ML estimates for real and hypothetical materials.

BeAl₂SiO₆ (P1̄, triclinic)
functional: ML-B3LYP
high-frequency dielectric constant: 2.87

MgHf₂O₅ (Cmcm, orthorhombic)
functional: ML-r2SCAN
r2SCAN electronic dielectric constant: 3.53